{"compound": "Zr4CuC2", "space_group": "P63/mmc", "method": "ML-DFT (r2SCAN)", "energy of formation [eV/atom]": -0.56}
{"compound": "VCr on amorphous Al2O3", "method": "ML-DFT (r2SCAN)", "remark": "a learned potential made the glass", "unrelaxed work of separation [J/m²]": 2.82}
{"compound": "monoclinic La6As2N", "space_group": "P21/c", "system": "(021) surface plane", "method": "ML-RPBE", "adsorption energy of O by RPBE [eV]": -3.38}
{"compound": "Cd7BeK16Br32", "space_group": "C2/m", "system": "(10-1) surface", "method": "ML-DFT (r2SCAN)", "surface energy [J/m2]": 0.15}